compound & symmetry & system & theory & remark & result \\
\hline
monolayer WSi2N4 on Sn(100) & - & - & ML-r2SCAN+rVV10 with HSE06 band edges & this method failed a lab check & φ_Bn 1.08 eV \\
crystalline NiOs/a-HfSiO₄ & - & - & ML-r²SCAN & a learned potential made the glass; this method failed a lab check & metal gate effective work function 4.96 eV \\
amorphous Si70Al24Mo6 oxide & - & - & ML-r2SCAN+rVV10 & a learned potential made the glass & density (d) 2.50 g/cm3 \\
ordered Y₂PSe₀.₅S₀.₅(101) slab & No. 10 & - & ML-RPBE & - & adsorption energy of CH₃ calculated with the RPBE functional 0.80 eV \\
Rh alloyed with As (T = 400 K) & - & - & ML-r²SCAN & - & ΔG_seg at grain boundaries -0.91 eV \\
CaSnₓTi₁₋ₓO₃ (x = 0.75)/CaHfO₃ interface, strained to BaHf₀.₂₅Ti₀.₇₅O₃ (001) & - & - & an ML model of a dielectric-dependent hybrid + SOC & this method failed a lab check & valence-band offset (CaSn₀.₇₅Ti₀.₂₅O₃ minus CaHfO₃) -0.06 eV \\
HfZrO4 & P-1 & - & ML-r²SCAN & - & high-frequency dielectric constant ε_∞ 4.71 \\
KTb2CuTe4 & Cmcm & - & ML-r²SCAN & - & modulus of rigidity 20.4 GPa \\
BaSi₈O₁₄ & No. 55 & interstitial F atom (Fᵢ) & an ML model of the study of a defect (r2SCAN, against HSE06's band edges) & further charges may be stable & ΔH_f of the defect at E_F = E_VBM + E_g/2 in its most favorable growth limit 0.86 eV \\
Mg(H₂PO₃)₂·H₂O & No. 2 & - & ML-r2SCAN+rVV10 & without LO-TO splitting & highest optical phonon frequency at Γ 3358 1/cm \\
Sr₃Bi₂Al₂O₃(011̄2) slab & No. 155 & - & ML-r²SCAN & - & E_surf 0.70 J/m2 \\
ZnTbAgTe3 & Cmcm & Ag migration by the vacancy mechanism, charge: 1, path: the easiest & ML-r2SCAN+rVV10 on a learned potential's paths & - & E_mig 0.96 eV \\
CsLu2CuS4 & Cmcm & (311) surface, from the bulk band edges & ML-r2SCAN+rVV10 & - & ionization potential (IP) 4.20 eV \\
BeCdTeSe & No. 160 & - & ML-HSE06+D3 & - & predicted bandgap 2.03 eV \\
monolayer SnSe2 on Cu(110) & - & - & ML-r2SCAN+rVV10 & - & work per unit area to rigidly separate the interface 3.69 J/m2 \\
amorphous Si60Ni40 oxide & - & - & ML-r²SCAN & a learned potential made the glass & low-frequency dielectric constant 5.78 \\
amorphous As28Te65Se7 & - & - & ML-r2SCAN+D3 & a learned potential made the glass & ΔE_f 0.11 eV per atom \\
cubic NbIr₃(100) on a hexagonal In₂Se₃(101̄0) substrate & - & - & ML-r2SCAN+rVV10 with HSE06 band edges & this method failed a lab check & φ_Bn 0.65 eV \\
LaTiN2 & P4/nmm & - & ML-r2SCAN+rVV10 & - & enthalpy of formation -1.74 eV per atom \\
RbLi₂I₃ & No. 63 & - & ML-r²SCAN & - & enthalpy of formation -1.49 eV per atom \\
trigonal MgCl₂(0001)/tetragonal MgSb₂O₆(001) heterointerface, coincidence cell 3 & - & - & ML-r2SCAN+rVV10 with HSE06 band edges & - & valence-band offset (MgCl₂ minus MgSb₂O₆) -1.33 eV \\
Re2Ru3Os3Co4 & Amm2 & - & ML-r²SCAN & - & modulus of rigidity 173 GPa \\
Sc3GaAs4 & P-43m & - & ML-HSE06 with spin-orbit coupling where it matters, averaged at 300 K, over all directions & - & average hole effective mass (HSE06) 0.90 mₑ \\
Ta₂GdRe₃ & No. 164 & - & ML-r²SCAN & - & bulk modulus 224 GPa \\